formula	symmetry	system	theory	defect formation enthalpy ΔH_f [eV]
orthorhombic C7 Nb10 Zn2	Cmc2_1	v_Nb[0] defect, under niobium-rich conditions	ML-r²SCAN	3.7